Estimates for ideal, clean interfaces

Within ML-r2SCAN+rVV10, the tetragonal TiSb2(101)/tetragonal CuAu(101) interface is found to have a work of separation W_sep of 1.87 J m⁻². Within ML-r2SCAN+rVV10, the cubic LaPd3(100)/monoclinic Y2Si2O7(110) interface (remark: this method failed a lab check: work of separation) is found to have a work of separation W_sep of 1.09 J m⁻². Within ML-r2SCAN+rVV10, the A15 W(111)/FeSi-type PdGa(111) interface is found to have a work of separation W_sep of 4.97 J m⁻². the monoclinic Bi2Se3O10(11-1)/cubic SrZrO3(100) interface was studied in ML-r2SCAN+rVV10, where its work of separation W_sep equals 1.07 J m⁻². Within ML-r2SCAN+rVV10, the body-centered tetragonal Pa(101)/tetragonal TaMoN(001) interface is found to have a work of separation W_sep of 3.52 J m⁻². the 3C-Ag(111)/rhombohedral NaNO3(10-11) interface was studied in ML-r2SCAN+rVV10 (remark: this method failed a lab check: work of separation), where its work of separation W_sep equals 0.34 J m⁻². the Pu2C3-type Y2C3(100)/tetragonal AlGaAs2(112) [zincblende (110)] interface was studied in ML-r2SCAN+rVV10 (remark: this method failed a lab check: work of separation), where its work of separation W_sep equals 1.41 J m⁻². Within ML-r2SCAN+rVV10, the cubic LaPt2(110)/cubic ZnS(110) interface (remark: this method failed a lab check: work of separation) is found to have a work of separation W_sep of 1.67 J m⁻². the cubic CdF2(111)/orthorhombic SrV2O6(001) interface was studied in ML-r2SCAN+rVV10, where its work of separation W_sep equals 0.65 J m⁻². Pm-3m LiTl(100) on P-6m2 WC(11-20) was studied in ML-r2SCAN+rVV10, where its work of separation W_sep equals 2.48 J m⁻². Within ML-r2SCAN+rVV10, the body-centered cubic Mo(100)/tetragonal NbPd3(101) interface is found to have a work of separation W_sep of 5.26 J m⁻². Within ML-r2SCAN+rVV10, the monoclinic Pt3Si(10-1)/tetragonal AlInP2(112) [zincblende (110)] interface (remark: this method failed a lab check: work of separation) is found to have a work of separation W_sep of 2.2 J m⁻². Within ML-r2SCAN+rVV10, the face-centered cubic Pt(100)/B2 NdHg(111) interface is found to have a work of separation W_sep of 4.21 J m⁻². Ni(001) on CaTiO3(100) (orthorhombic perovskite structure) was studied in ML-r2SCAN+rVV10 (remark: this method failed a lab check: a work of adhesion's change between two substrates), where its work of separation W_sep equals 1.51 J m⁻². the cubic ZrRu(100)/cubic V3Si(110) interface was studied in ML-r2SCAN+rVV10, where its work of separation W_sep equals 5.47 J m⁻². the hexagonal GaN(10-10)/monoclinic ZnV2O6(001) interface was studied in ML-r2SCAN+rVV10, where its work of separation W_sep equals 1.18 J m⁻². the orthorhombic V3B4(110)/cubic RbH(100) interface was studied in ML-r2SCAN+rVV10 (remark: this method failed a lab check: work of separation), where its work of separation W_sep equals 0.98 J m⁻². the tetragonal Ti2N(110)/tetragonal TiAl3(101) interface was studied in ML-r2SCAN+rVV10, where its work of separation W_sep equals 3.77 J m⁻². the tetragonal Sr4As2O(101)/tetragonal SnO2(101) interface was studied in ML-r2SCAN+rVV10, where its work of separation W_sep equals 1.76 J m⁻². Within ML-r2SCAN+rVV10, the trigonal MgAl2C2(10-11)/anti-Ruddlesden-Popper Na4OI2(001) interface is found to have a work of separation W_sep of 0.24 J m⁻². Within ML-r2SCAN+rVV10, the hexagonal Zr(10-10)/hexagonal CdS(10-10) interface (remark: this method failed a lab check: work of separation) is found to have a work of separation W_sep of 2.54 J m⁻². Within ML-r2SCAN+rVV10, Ta(110) on a Na2O(111) (antifluorite structure) substrate (remark: this method failed a lab check: a work of adhesion's change between two substrates) is found to have a work of separation W_sep of 0.47 J m⁻². Within ML-r2SCAN+rVV10, the tetragonal Hf3Si2(111)/tetragonal AgAlS2(110) interface (remark: this method failed a lab check: work of separation) is found to have a work of separation W_sep of 2.25 J m⁻². the B2 ThTe(110)/cubic ZrN(100) interface was studied in ML-r2SCAN+rVV10, where its work of separation W_sep equals 1.41 J m⁻². Within ML-r2SCAN+rVV10, the orthorhombic BiTi8O7(010)/cubic LaB6(111) interface is found to have a work of separation W_sep of 1.13 J m⁻². Within ML-r2SCAN+rVV10, the cubic ZrMo2(110)/rhombohedral NaHoS2(10-14) interface (remark: this method failed a lab check: work of separation) is found to have a work of separation W_sep of 1.71 J m⁻². Within ML-r2SCAN+rVV10, the cubic Ca(110)/cubic HfC(100) interface is found to have a work of separation W_sep of 1.34 J m⁻². Within ML-r2SCAN+rVV10, the hexagonal Ti2InN(0001)/L12 PaIr3(100) interface is found to have a work of separation W_sep of 5.92 J m⁻². Within ML-r2SCAN+rVV10, the cubic TaC(100)/orthorhombic CsPbBr3(010) interface (remark: this method failed a lab check: work of separation) is found to have a work of separation W_sep of 0.66 J m⁻². the B2 TbZn(111)/CsCl-type TiTc(110) interface was studied in ML-r2SCAN+rVV10, where its work of separation W_sep equals 3.3 J m⁻². the tetragonal Ba2Nb5O9(001)/WC-type ZrTe(10-10) interface was studied in ML-r2SCAN+rVV10, where its work of separation W_sep equals 0.96 J m⁻². Within ML-r2SCAN+rVV10, the TiAl3-type NbGa3(001)/tetragonal ZnGa2S4(100) interface (remark: this method failed a lab check: work of separation) is found to have a work of separation W_sep of 1.11 J m⁻².